Surrogate-model predictions

| Crystal | Method | Work of interfacial separation [J m⁻²] |
|---|---|---|
| thorium monophosphide (100) (Fm-3m)/copper germanide (001) (Pmmn) interface | ML-r2SCAN+rVV10 | 2.2 |